Machine-learning estimates:

[ML-HSE06] CaMn₃Br₈ (space group #166): estimated direct gap Eg^dir = 4.5 eV
[ML-r2SCAN] Ti₅Ni₄Au (space group #123): elastic modulus (E) = 138 GPa